Estimates, from a fitted model

# ML-estimated total thermal conductivity [W m⁻¹ K⁻¹]; ML-estimated average atomic volume [Å³]
AgSbSe1.8S0.2, 0.302 24.6
Ta0.77V0.23C0.99, 26.8 10.71
Al3PTe3, 1.85 28.1
La3Al5O12, 6.8 12.21
NaNdTi2O6, 1.95 11.69
BaRh2(P2O7)2, 3.60 12.80
MgSnAs2, 5.6 27.1
SiAg2Se3, 0.216 24.0
Li2ZrMoO6 (R3, no. 146), 3.16 10.68
CsTl2I3, 0.282 43.5
SbZrCo0.5Ni0.5, 10.5 18.50
RbAg5Te3, 0.193 26.7
Mn3NbP9Se30S2, 1.79 26.5
Ba2SiSn2Ge2O12, 2.13 14.14
KYMo2O8, 3.06 14.64
Al2PtCl8, 1.17 26.6
RbFeTe2, 1.85 34.1
ScSnTe3, 1.10 31.3
Zr0.95Pb0.05Br2.87, 0.91 31.6
CeBa4Sb12, 0.84 33.1
Tl3NbSe4, 0.347 30.1
Zn2MoO4, 3.77 11.32
CuSbOCl2, 0.86 19.77
CsNbSi3O9 (P-6c2, no. 188), 2.37 15.01